Estimated by a model fitted to DFT

With ML-estimated DFT-r2SCAN, we obtain for Cr hopping between interstitial positions in hafnium(IV) oxide (HfO2) (space group P21/c, No. 14) (monoclinic, q = +1) a migration barrier of 2.94 eV.